ML-DD-RSH-CAM predicts that Si on the Ga site in rhombohedral InGaP2 (space group R3m) (remark: further charges may be stable) has a (1+/0) CTL above the VBM of 1.57 eV. ML-DD-RSH-CAM predicts that Si on Al's site in CdAlPS (space group R3m) (remark: further charges may be stable) has a (1+/0) CTL above the VBM of 2.97 eV. ML-r2SCAN+rVV10 with HSE06 band edges gives Ce on the Cd site in orthorhombic HgCd2Te3 (space group Cmc21) (remark: further charges may be stable) a (1+/0) CTL above the VBM of 1.03 eV. ML-r2SCAN with HSE06 band edges gives As on the Si site in monoclinic Cu2CdSiTeSe3 (space group Cm) (remark: further charges may be stable) a (1+/0) CTL above the VBM of 0.81 eV. ML-HSE06 gives F on O's site in YGaO3 (space group Pnma) (remark: further charges may be stable) a (1+/0) CTL above the VBM of 5.67 eV. ML-r2SCAN with HSE06 band edges gives a native Zr interstitial in tetragonal SrZrN2 (space group P4/nmm) (remark: further charges may be stable) a (1+/0) CTL above the VBM of 2.26 eV. ML-HSE06 gives a native Te interstitial in B1 beryllium telluride (remark: further charges may be stable) a (1+/0) CTL above the VBM of 0.34 eV. ML-HSE06 predicts that Pt on the Bi site in orthorhombic Bi2O2(PtO3) (space group Aem2) (remark: further charges may be stable) has a (1+/0) CTL above the VBM of 0.53 eV.